Machine-learning estimates, not calculations

Calculations on Ti3O(0001) with a HoHg(100) overlayer with ML-predicted r2SCAN+rVV10 yield a W_sep of 3.3 J m⁻². With ML-predicted r2SCAN+rVV10, we obtain for Na3OCl(110) with a Cu2GeSe3(010) overlayer a W_sep of 0.8 J m⁻². Calculations on YNiSb(110) with a ScPtSb(110) overlayer with ML-predicted r2SCAN+rVV10 yield a W_sep of 3.2 J m⁻². Calculations on Ir(111) with a NbC(100) overlayer with ML-predicted r2SCAN+rVV10 yield a W_sep of 3.8 J m⁻². With ML-predicted r2SCAN+rVV10, we obtain for HfSe3(001) with a ZnGeN2(010) overlayer a W_sep of 0.4 J m⁻². Calculations on Immm CsO(011) on Pnna GeAsSe(001) with ML-predicted r2SCAN+rVV10 yield a W_sep of 0.3 J m⁻². With ML-predicted r2SCAN+rVV10, we obtain for MgRh2O4(110) with a Mo3Si(110) overlayer (remark: this method failed a lab check: work of separation) a W_sep of 4.3 J m⁻². Calculations on PtSb(10-10) with a TiSi2(001) (Fddd) overlayer with ML-predicted r2SCAN+rVV10 yield a W_sep of 1.6 J m⁻². Calculations on OsAl2(001) with a fcc Co(100) overlayer with ML-predicted r2SCAN+rVV10 (remark: this method failed a lab check: work of separation) yield a W_sep of 3.2 J m⁻². Calculations on Imma BaAg2(011) on I-42m Cu2ZnSiTe4(110) with ML-predicted r2SCAN+rVV10 (remark: this method failed a lab check: work of separation) yield a W_sep of 1 J m⁻². Calculations on LaNi2(111) with a Ra(110) overlayer with ML-predicted r2SCAN+rVV10 yield a W_sep of 1 J m⁻². Calculations on CsHgF3(110) with a TiSi(001) overlayer with ML-predicted r2SCAN+rVV10 (remark: this method failed a lab check: work of separation) yield a W_sep of 2.3 J m⁻².